Estimates for ideal, clean interfaces

| compound | functional | remark | work of separation [J m-2] |
|---|---|---|---|
| Pnma SrRuO3(010) on Pca21 CoAsS(100) | ML-r2SCAN+rVV10 | this method failed a lab check: work of separation | 1.59 |
| cubic LaRu₂(100)/trigonal Ho₂O₂Se(011̄1) stack | ML-r2SCAN+rVV10 | this method failed a lab check: work of separation | 1.69 |